# ML estimates for known or invented materials (not simulated directly)

With ML-r²SCAN+rVV10, we obtain for H27Ir2C33ICl2O7 in P-1, triclinic a CBM effective mass of 9.4 m_e.
Calculations on P4 S12 Ti1 in I4_1/a, tetragonal with ML-r2SCAN yield a CBM effective mass of 4.9 m_e.
With ML-r²SCAN+rVV10, we obtain for C10H21ClNaN3Si in P-1, triclinic a CBM effective mass of 2.71 m_e.
Calculations on Br5 Cl2 K3 Mn2 in I4/mmm, tetragonal with ML-r²SCAN+U yield a CBM effective mass of 0.90 m_e.